RhTe$_{2}$/1L-PbI$_{2}$ junction by ML-r2SCAN+rVV10 -> unrelaxed work of separation 0.21 J/m²
PdP$_{2}$ in #15, V$_\text{P}$ center by ML-r2SCAN with HSE06 band edges (remark: further charges may be stable) -> transition level above valence band (0/-1) 0.63 eV
fcc Cu (100) covered by TiSi$_{2}$ (111) [Fddd], lattice match 4 by ML-r2SCAN+rVV10 (remark: this method failed a lab check) -> work of separation 2.84 J/m²
trigonal BaMg$_{2}$P$_{2}$ (0001) covered by orthorhombic PtO$_{2}$ (110) by ML-r2SCAN+rVV10 (remark: this method failed a lab check) -> work of separation 2.64 J/m²
In$_{0.375}$Al$_{0.625}$As/Zn$_{0.375}$Cd$_{0.625}$Se$_{0.625}$Te$_{0.375}$ interface, (110) orientation, at the in-plane lattice constant of AlSb by ML-HSE06+SOC (remark: this method failed a lab check) -> hole barrier from the first layer into the second 0.37 eV
MgZn2O3 in Imm2, Ba on O's site, in the growth that favours it most by ML-r2SCAN with HSE06 band edges (remark: further charges may be stable) -> formation energy with Fermi level in mid gap 3.58 eV
R-3m RbSmSe2(10-14) on Fd-3m Si(100) by ML-r2SCAN+rVV10 with HSE06 band edges (remark: 4f levels left out) -> valence offset (film less substrate) -1.25 eV
Bi$_{10}$Mo$_{3}$O$_{24}$ in #5, Pb$_\text{Bi}$ center, at the allowed chemical potentials that minimize its formation energy by ML-r2SCAN with HSE06 band edges (remark: further charges may be stable) -> formation energy with Fermi level in mid gap 0.29 eV
Na(110) on BaO-ended BaSnO3(001) (cubic perovskite structure) by ML-r2SCAN+rVV10 with HSE06 band edges -> electron barrier -0.58 eV
cubic CaTe (100)/cubic RbCl (100) interface by ML-r2SCAN+rVV10 with HSE06 band edges -> valence offset (film less substrate) 3.86 eV
Ir(111) on Mo2C(111) (ζ-Fe2N structure) by ML-r2SCAN+rVV10 (remark: this method failed a lab check) -> work of separation 4.19 J/m²
Sn (101)/1L-Bi$_{2}$Se$_{3}$ junction by ML-r2SCAN+rVV10 with HSE06 band edges (remark: this method failed a lab check) -> electron barrier -0.78 eV
amorphous Y52In36Sb12 oxide by ML-r2SCAN+rVV10 (remark: a learned potential made the glass) -> formation energy -2.81 eV/atom
Zr$_{9}$Ti$_{4}$Cd$_{8}$O$_{34}$ in #186, (10$\bar{1}$2) slab by ML-DFT (r2SCAN) -> surface energy 1.24 J/m²
non-crystalline Ge$_{41}$Si$_{11}$Sb$_{9}$S$_{28}$Te$_{11}$ by ML-hybrid DFT (HSE06) (remark: a learned potential made the glass) -> predicted gap without tail states 1.63 eV
SiGe (110) covered by NiB by ML-r2SCAN with HSE06 band edges (remark: this method failed a lab check) -> electron barrier 0.69 eV